Formula	Method	Remark	Valence offset (film less substrate) [eV]
AlF$_3$(0001) (R$\bar{3}$c)/AgGaS$_2$(110) (I$\bar{4}$2d) stack	ML-r²SCAN+rVV10 with HSE06 band edges	-	-5.76
Fm-3m RbCl(100) on F-43m TmNiSb(110), fit 2	ML-r²SCAN+rVV10 with HSE06 band edges	4f levels left out	-5.49
P-31m BaSb2O6(11-20) on Cmce BaSiN2(010)	ML-r²SCAN+rVV10 with HSE06 band edges	-	-3.70
P-3m1 BaMg2P2(10-11) on P42/mnm SnO2(100)	ML-r²SCAN+rVV10 with HSE06 band edges	-	3.08
Sb$_2$Se$_3$(100) (Pnma)/SiC(110) (F$\bar{4}$3m) stack	ML-r²SCAN+rVV10 with HSE06 band edges	-	0.79
MoO$_3$(100) (Pnma)/InGaN$_2$(100) (Pmc2$_1$) [wurtzite (11-20)] stack	ML-r²SCAN+rVV10 with HSE06 band edges	-	-2.37
MgCl$_2$(0001) (P$\bar{3}$m1)/LaBr$_3$(10$\bar{1}$0) (P6$_3$/m) stack	ML-r²SCAN+rVV10 with HSE06 band edges	-	-1.29
P4/nmm WO3(001) on I4/mmm Ba2SnO4(001), fit 2	ML-r²SCAN+rVV10 with HSE06 band edges	-	-1.51
Ca$_3$SnO(110) (Pm$\bar{3}$m)/La$_2$O$_3$(110) (Ia$\bar{3}$) stack	ML-r²SCAN+rVV10 with HSE06 band edges	-	4.44
BaTiO$_3$(100) (Amm2)/Sc$_2$O$_3$(100) (Ia$\bar{3}$) stack	ML-r²SCAN+rVV10 with HSE06 band edges	-	0.32
Fm-3m BaO(100) on P42/mnm MnF2(110)	ML-r²SCAN+rVV10 with HSE06 band edges	-	1.80
ZnTe(110) (F$\bar{4}$3m)/Ca$_4$P$_2$O(001) (I4/mmm) stack	ML-r²SCAN+rVV10 with HSE06 band edges	-	0.13
Na$_2$HgO$_2$(001) (I4/mmm)/Xe(100) (Fm$\bar{3}$m) stack	ML-r²SCAN+rVV10 with HSE06 band edges	-	3.49
Ge(100) (Fd$\bar{3}$m)/K$_2$PtS$_2$(013) (Immm) stack, coincidence cell 2	ML-r²SCAN+rVV10 with HSE06 band edges	-	1.58
GaSb(110) (F$\bar{4}$3m)/SrSi$_6$N$_8$(010) (Imm2) stack	ML-r²SCAN+rVV10 with HSE06 band edges	-	1.91
Mg$_3$Sb$_2$(10$\bar{1}$1) (P$\bar{3}$m1)/AgCl(100) (Fm$\bar{3}$m) stack, coincidence cell 2	ML-r²SCAN+rVV10 with HSE06 band edges	-	1.91
BaTiO$_3$(100) (P4mm)/GeO$_2$(110) (P4$_2$/mnm) stack	ML-r²SCAN+rVV10 with HSE06 band edges	-	0.81
GaP(100) (F$\bar{4}$3m)/Bi$_2$SiO$_5$(100) (Cmc2$_1$) stack	ML-r²SCAN+rVV10 with HSE06 band edges	-	2.14
As$_2$Te$_3$(001) (C2/m)/AgAlTe$_2$(110) (I$\bar{4}$2d) stack	ML-r²SCAN+rVV10 with HSE06 band edges	-	0.30
BaTiO$_3$(100) (P4mm)/BiI$_3$(01$\bar{1}$2) (R$\bar{3}$) stack	ML-r²SCAN+rVV10 with HSE06 band edges	-	-1.43
Pr$_2$O$_2$Te(103) (I4/mmm)/BaAgSb(11$\bar{2}$0) (P6$_3$/mmc) stack	ML-r²SCAN+rVV10 with HSE06 band edges	4f levels left out	-1.38
Fm-3m ThO2(111) on Fd-3m Ge(111), fit 2	ML-r²SCAN+rVV10 with HSE06 band edges	-	-3.50
R-3m NaTlO2(10-14) on I-42m Ag2ZnSnS4(001)	ML-r²SCAN+rVV10 with HSE06 band edges	-	-1.09
MgAl$_2$Se$_4$(0001) (R$\bar{3}$m)/Si$_2$CN$_4$(100) (Aea2) stack	ML-r²SCAN+rVV10 with HSE06 band edges	-	1.74